Machine-learning estimates, not calculations

estimated r²SCAN+rVV10 run on rhombohedral Sb(0001) with a cubic Ti₃InN(111) overlayer finished: work of separation = 1.59 J/m^2
estimated r²SCAN+rVV10 run on Pbcn Mo2C(101) on Pm-3m TmAu(100) finished: work of separation = 3.68 J/m^2
estimated r²SCAN+rVV10 run on tetragonal InGaP₂(001) [zincblende (100)] with a tetragonal Ba₃In₂O₆(001) overlayer finished: work of separation = 1.03 J/m^2
estimated r²SCAN+rVV10 run on P4/nmm CaHBr(001) on P-3m1 SrMg2As2(0001) finished: work of separation = 0.27 J/m^2
estimated r²SCAN+rVV10 run on cubic NiAl(110) with an orthorhombic Ti₆Ge₅(011) overlayer finished: work of separation = 2.96 J/m^2
estimated r²SCAN+rVV10 run on Cmcm CaPtO3(001) on R3m Ga3PO7(11-20) finished: work of separation = 2.03 J/m^2
estimated r²SCAN+rVV10 run on tetragonal SrGa₄(112) with a cubic HoS(100) overlayer finished: work of separation = 1.13 J/m^2
estimated r²SCAN+rVV10 run on orthorhombic CaSnO₃(001) with an orthorhombic PrScO₃(100) overlayer finished: work of separation = 2.95 J/m^2